Ag2K2S4U (space group C2/m) | ML-vdW-DF3-opt2 | predicted band gap 0.2 eV
amorphous Si0.76Al0.24O0.72N0.78 | ML-r2SCAN+rVV10 (remark: a learned potential made the glass) | formation energy -1.9 eV/atom